These calculated values have been blurred a little, so none is exact.

The conduction band discontinuity ΔEc (positive if higher in the film) for WS2(0001) [P63/mmc] with an InN(11-20) [P63mc] overlayer, according to approximate r²SCAN+rVV10 with HSE06 band edges, is -0.60 eV.
Estimated conduction band discontinuity ΔEc (positive if higher in the top layer) for a vertical MoxW1−xS2 (x = 0.25)/HfSeS heterostructure of monolayers (approximate r²SCAN+rVV10 with HSE06 band edges): about 1.1 eV.
Applied to a complex of Y incorporated on the Al sublattice and Hf incorporated on the Al sublattice in aluminium nitride (AlN), approximate hybrid DFT (HSE06) gives the donor level (+/0) above Ev as about 4.92 eV.
Modelling Gd/diamond(111) (remark: this method failed its lab check; 4f levels left out) with approximate r²SCAN with HSE06 band edges, one finds that the ΦBp is 1.75 eV.
According to approximate r²SCAN (VASP, relaxed), the segregation energy relative to the bulk for Se in a void on the film side of the a-Ti0.50Si0.50/Si interface (wide sample 2, site 1, coordinated by 2 Ti and 5 Si) equals about -2.07 eV.
Approximate DFT (r2SCAN) | Br migration by the interstitial mechanism in SnO2 (P42/mnm, rutile, charge -1) (remark: In r2SCAN a form with the displaced host atom further from the guest, or the host further rearranged, lies up to 0.5 eV below the lowest compact form) | migration barrier ΔEm in all three dimensions (upper limit) | about 0.37 eV
The approximate r²SCAN+rVV10 with HSE06 band edges number for the conduction band discontinuity ΔEc (positive if higher in the top layer) of a vertical MoSSe/MoxW1−xS2 (x = 0.5) heterostructure of monolayers is about 0.2 eV.
The approximate r²SCAN+rVV10 number for the work of separation of CdS(10-10) [P63mc] on NaF(100) [Fm-3m] is 0.4 J/m^2.
Q: What is the approximate hybrid DFT (HSE06) impurity segregation energy (interface minus bulk GaAs) for the Sb-on-As substitutional defect at the interface of In0.25Ga0.75As on (001)-oriented GaAs (areal density 1.56 × 10¹⁴ cm⁻²)? A: about -0.01 eV.
For the 3D migration barrier for Ge migration by the interstitial mechanism in SiC (F-43m, 3C, charge 0), the approximate DFT (r2SCAN) value is 1.61 eV.
Using approximate hybrid DFT (HSE06), we find that the pairing energy (neutral pair from neutral constituents, positive = bound) for a complex of Ga incorporated on the Si sublattice and B incorporated on the Si sublattice in quartz (silicon(IV) oxide) (P3221) (remark: the host may rearrange around B_Si–Ga_Si(0)) is about 1.65 eV.
Evaluating the 3D migration barrier for Zr migration by the interstitial mechanism in BN (F-43m, zinc-blende, charge +2) with approximate DFT (r2SCAN) gives about 3.94 eV.
